Rough figures, taken from calculations and perturbed at random

Crystal; Symmetry; Case; Method; Remark; Result
HfSiO4; No. 141; Si vacancy (V_Si); approximate DFT-HSE06; "v_Si(0) can rearrange into a lower defect; v_Si can rearrange into a lower defect"; (0/1-) defect level above the top of the valence band 2.2 eV
wurtzite AlN; -; vacancy–Zr defect pair (V_N–Zr_Al); approximate DFT-HSE06; -; (0/1-) defect level above the top of the valence band 4.17 eV
rhombohedral LaAlO3; -; N–Hf defect pair (N_O–Hf_Al); approximate DFT-HSE06; "Hf_Al–N_O(+5) is lower with its parts further apart; Hf_Al–N_O(+5) may not be converged; Hf_Al–N_O(+4) has rearranged away from the named sites; Hf_Al–N_O(+4) may not be converged"; (5+/4+) defect level above the top of the valence band 0 eV
HfZrO4; Pc; Ga on Hf's site next to W on Hf's site, an ordered alloy; approximate DFT-HSE06; "some electrons of Ga_Hf–W_Hf(-4) may be the host's own; a level of Ga_Hf–W_Hf may be missing"; (2-/4-) defect level above the top of the valence band 5.39 eV
monoclinic ZrO2; -; Ti–Si defect pair (Ti_Zr–Si_Zr); approximate DFT-HSE06; the host may rearrange around Si_Zr–Ti_Zr(+2); (2+/1+) defect level above the top of the valence band 0.24 eV
ZB GaAs; -; Sn–O defect pair (Sn_Ga–O_As); approximate DFT-HSE06; -; (2+/0) defect level above the top of the valence band 0.56 eV
wurtzite GaN; No. 186; vacancy–Al defect pair (V_N–Al_Ga); approximate DFT-HSE06; -; (3+/1+) defect level above the top of the valence band 0.48 eV
α-Al2O3; No. 167; Ge–Ga defect pair (Ge_Al–Ga_Al); approximate DFT-HSE06; some electrons of Ga_Al–Ge_Al(-3) may be the host's own; (1-/3-) defect level above the top of the valence band 8.02 eV
low quartz (SiO2); -; Mg–C defect pair (Mg_Si–C_O); approximate DFT-HSE06; "C_O–Mg_Si(-3) may not be converged; C_O–Mg_Si(-4) may not be converged"; (3-/4-) defect level above the top of the valence band 7.47 eV
monoclinic HfO2; P21/c; W on Hf's site; approximate DFT-HSE06; some electrons of W_Hf(-3) may be the host's own; (1-/3-) defect level above the top of the valence band 5.42 eV
MgO; Fm-3m; Al on Mg's site next to a vacancy of Mg; approximate DFT-HSE06; -; (2+/1+) defect level above the top of the valence band 0.02 eV
β-Ga2O3; -; Fe–Be defect pair (Fe_Ga–Be_Ga); approximate DFT-HSE06; -; (0/1-) defect level above the top of the valence band 1.14 eV